Cr₅RbSe₈ [Cm] by ML-DFT-r2SCAN => volume dependence of the magnetic moment, ∂ln m/∂ln V 0.36
La12TbFe12 [P-4] by ML-DFT-r2SCAN (remark: 4f moments left out) => volume dependence of the magnetic moment, ∂ln m/∂ln V 0.92
BiCo [Pm-3m] by ML-DFT-r2SCAN => volume dependence of the magnetic moment, ∂ln m/∂ln V 1.18
VNiH₃ [Cmcm] by ML-DFT-r2SCAN => volume dependence of the magnetic moment, ∂ln m/∂ln V 1.81
Au₂CoNi₈ [C2/m] by ML-DFT-r2SCAN => volume dependence of the magnetic moment, ∂ln m/∂ln V 0.64
Lu₉Mn₂Nb₃In₂ [P1] by ML-DFT-r2SCAN => volume dependence of the magnetic moment, ∂ln m/∂ln V 0.90
Ca₂AsIrO₆ [Cmmm] by ML-DFT-r2SCAN => volume dependence of the magnetic moment, ∂ln m/∂ln V 0.53
V₂O₃F [Amm2] by ML-r2SCAN+U+rVV10 => volume dependence of the magnetic moment, ∂ln m/∂ln V 0.23